Estimates for ideal, clean interfaces

ML-predicted r²SCAN+rVV10 run on La(111)/RuB₂(210) interface (remark: this method has passed no lab check, and failed one on pairs that react) finished: work of separation = 3.03 J/m²
ML-predicted r²SCAN+rVV10 run on Fd-3m Pd13Te3(100) on Fm-3m ZrN(100) finished: work of separation = 2.94 J/m²
ML-predicted r²SCAN+rVV10 run on film of NiTe₂(0001) on TaGe₂(0001) finished: work of separation = 1.29 J/m²
ML-predicted r²SCAN+rVV10 run on RuAl(110)/MgB-terminated MgB₂(101̄4) interface (remark: this method has passed no lab check, and failed one on pairs that react) finished: work of separation = 3.13 J/m²